Estimated by a model fitted to DFT

We ran ML-estimated r2SCAN+rVV10 on TaN(10$\bar{1}$0) [P$\bar{6}$2m] on hexagonal CaP(10$\bar{1}$0) (remark: this method failed a lab check: work of separation) and found that its work of interfacial separation is 2.88 J/m².